The ML-estimated electron effective mass of Zn2.95Ni0.05N2 (room temperature) is 0.050 m₀.